Surrogate-model predictions

Compound & Symmetry & Case & Theory & Remark & Result \\
\hline
wurtzite aluminum nitride & P6$_{3}$mc & pair made of Na at the Al position and Ta at the Al position (NaAl–TaAl) & estimated HSE06 hybrid DFT & shallow levels aren't counted & transition level ε(1+/0) measured from the VBM 0.87 eV \\
HfZrO4 & Pc & Ta on Zr's site next to Ti on Hf's site, an ordered alloy & estimated HSE06 hybrid DFT & - & binding energy (neutral defects, positive if bound) 1.31 eV \\
zinc-blende boron nitride & - & Lu hopping between interstitial positions, charge state +3 & estimated HSE06 hybrid DFT & - & migration barrier 2.55 eV \\
zinc-blende ZnTe & - & N hopping between interstitial positions, charge state +1 & estimated r2SCAN meta-GGA & - & migration barrier 0.76 eV \\
wurtzite ZnO & P63mc & Cu on Zn's site next to Nb on Zn's site & ML-estimated HSE06 hybrid DFT & shallow levels aren't counted & transition level ε(1+/0) measured from the VBM 2.44 eV \\
c-indium sesquioxide & - & pair made of P at the O position and Zr at the In position (PO–ZrIn) & surrogate HSE06 hybrid DFT & shallow levels aren't counted & transition level ε(2+/0) measured from the VBM 1.76 eV \\
4H-silicon carbide & P6$_{3}$mc & pair made of a H interstitial and a Mn interstitial (H$_\text{i}$–Mn$_\text{i}$) & surrogate HSE06 hybrid DFT & - & binding energy ((H$_\text{i}$-Mn$_\text{i}$)$^{×}$ formed from H$_\text{i}$′ + Mn$_\text{i}^{•}$, positive if bound) 1.7 eV \\
α-aluminium oxide & - & pair made of Si at the Al position and Si at the Al position (SiAl–SiAl) & ML-HSE06 hybrid DFT & - & binding energy ((Si$_\text{Al}$-Si$_\text{Al}$)′′ formed from Si$_\text{Al}$′ + Si$_\text{Al}$′, positive if bound) 1.38 eV \\
germanium-I & - & pair made of a B substitutional and a F interstitial (B$_\text{Ge}$–F$_\text{i}$) & estimated HSE06 hybrid DFT & - & binding energy (E$_{F}$ = E$_{v}$ + E$_{g}$/2, positive if bound) 0.21 eV \\
zinc-blende gallium(III) phosphide & - & pair made of Ba at the Ga position and Mg at the Ga position (BaGa–MgGa) & estimated HSE06 hybrid DFT & - & binding energy ((Ba$_\text{Ga}$-Mg$_\text{Ga}$)′ formed from Ba$_\text{Ga}^{×}$ + Mg$_\text{Ga}$′, positive if bound) 0.21 eV \\
Si3N4 & P63/m & Nb migration by the interstitial mechanism, β-phase, charge 0 & surrogate r2SCAN meta-GGA & - & migration barrier 0.9 eV \\
ZB gallium(III) arsenide & - & pair made of Ta at the Ga position and a H interstitial (Ta$_\text{Ga}$–H$_\text{i}$) & ML-estimated HSE06 hybrid DFT & shallow levels aren't counted & transition level ε(0/1-) measured from the VBM 1.29 eV \\